## In(SeO₃)(OH) (P1̄), Cl(O) defect
ML-r2SCAN with HSE06 band edges results
remark: further charges may be stable
transition level ε(+1/0) measured from the VBM: 3.11 eV

## BeSiAsP (I2₁2₁2₁), Ga(Be) defect
ML-hybrid DFT (HSE06) results
remark: further charges may be stable
transition level ε(+1/0) measured from the VBM: 1.51 eV

## Ac₂O₃ (C2/m), F(O) defect
ML-r2SCAN with HSE06 band edges results
remark: further charges may be stable
transition level ε(+1/0) measured from the VBM: 4.70 eV

## IrPS (P213), F on S's site
ML-hybrid DFT (HSE06) results
remark: further charges may be stable
transition level ε(+1/0) measured from the VBM: 1.98 eV